# Learned estimates of DFT results

* orthorhombic Fe2CuCsSe3S(021) surface in Imm2, from the bulk band edges: ML-HSE06 hybrid DFT electron affinity (EA) 3.7 eV